Surrogate-model predictions

formula & space group & system & functional & remark & result \\
\hline
ZnO & P63mc & Fe migration by the interstitial mechanism, wurtzite, charge +3 & ML-HSE06 & - & migration barrier 1.03 eV \\
baddeleyite-type HfO$_2$ & - & defect pair of a tellurium-on-oxygen substitution and a hafnium monovacancy & ML-estimated HSE06 & shallow levels aren't counted & (0/2−) defect level above the top of the valence band 2.63 eV \\
beta-Si$_3$N$_4$ & - & defect pair of a nitrogen monovacancy and a chromium interstitial & ML-estimated HSE06 & - & complex binding energy ((V$_\text{N}$-Cr$_\text{i}$)$^{2-}$ formed from V$_\text{N}^{2-}$ + Cr$_\text{i}^{0}$, positive = bound) 3.82 eV \\
monoclinic ZrO$_2$ & - & defect pair of a magnesium-on-zirconium substitution and a selenium-on-oxygen substitution & estimated HSE06 & shallow levels aren't counted & (0/2−) defect level below the bottom of the conduction band 2.88 eV \\
antiferrodistortive SrTiO$_3$ & - & defect pair of an indium-on-strontium substitution and a sodium-on-titanium substitution & estimated HSE06 & - & complex binding energy ((In$_\text{Sr}$-Na$_\text{Ti}$)$^{0}$ formed from In$_\text{Sr}^{+}$ + Na$_\text{Ti}^{-}$, positive = bound) 0.38 eV \\
AlN & - & defect pair of a silver-on-aluminum substitution and a nitrogen self-interstitial & ML-HSE06 & shallow levels aren't counted & (+/0) defect level above the top of the valence band 1.27 eV \\
ordered Hf$_{0.5}$Zr$_{0.5}$O$_2$ & Pc & defect pair of a carbon-on-oxygen substitution and a lutetium-on-zirconium substitution, ordered arrangement of the alloy atoms & ML-estimated HSE06 & - & complex binding energy ((C$_\text{O}$-Lu$_\text{Zr}$)$^{3-}$ formed from C$_\text{O}^{2-}$ + Lu$_\text{Zr}^{-}$, positive = bound) -0.74 eV \\
α-Al$_2$O$_3$ & - & defect pair of a scandium-on-aluminum substitution and a silicon-on-oxygen substitution & estimated HSE06 & shallow levels aren't counted & (−/2−) defect level above the top of the valence band 5.11 eV \\
low quartz (SiO$_2$) & - & defect pair of a silicon monovacancy and a nitrogen interstitial & ML-predicted HSE06 & - & complex binding energy ((V$_\text{Si}$-N$_\text{i}$)$^{5-}$ formed from V$_\text{Si}^{4-}$ + N$_\text{i}^{-}$, positive = bound) -1.51 eV \\
β-Ga$_2$O$_3$ & - & defect pair of a nitrogen-on-oxygen substitution and a potassium interstitial & ML-HSE06 & - & complex binding energy ((N$_\text{O}$-K$_\text{i}$)$^{2+}$ formed from N$_\text{O}^{+}$ + K$_\text{i}^{+}$, positive = bound) -0.21 eV \\
alpha-quartz GeO$_2$ & P3$_1$21 & defect pair of a lutetium-on-germanium substitution and a sulfur-on-oxygen substitution & ML-predicted HSE06 & - & complex binding energy ((Lu$_\text{Ge}$-S$_\text{O}$)$^{-}$ formed from Lu$_\text{Ge}^{-}$ + S$_\text{O}^{0}$, positive = bound) 0.19 eV \\
hexagonal BN & - & defect pair of a rhenium-on-boron substitution and a manganese interstitial & estimated HSE06 & - & complex binding energy (Fermi energy at the valence band edge, positive = bound) -2.17 eV \\
zinc-blende Si$_{0.5}$Ge$_{0.5}$ & - & defect pair of a beryllium-on-germanium substitution and a lithium-on-germanium substitution, ordered arrangement of the alloy atoms & estimated HSE06 & shallow levels aren't counted & (2−/3−) defect level above the top of the valence band 0.7 eV \\
bixbyite In2O3 & Ia-3 & Al on In's site next to S on O's site & ML-estimated HSE06 & shallow levels aren't counted & (2+/0) defect level above the top of the valence band 1.75 eV \\
diamond cubic Si & Fd-3m & interstitial Mn next to interstitial Mn & ML-HSE06 & - & complex binding energy ((Mn$_\text{i}$-Mn$_\text{i}$)$^{0}$ formed from Mn$_\text{i}^{0}$ + Mn$_\text{i}^{0}$, positive = bound) 1.13 eV \\
MgO & - & defect pair of a nitrogen-on-oxygen substitution and a beryllium interstitial & ML-estimated HSE06 & shallow levels aren't counted & (2+/+) defect level above the top of the valence band 0.58 eV \\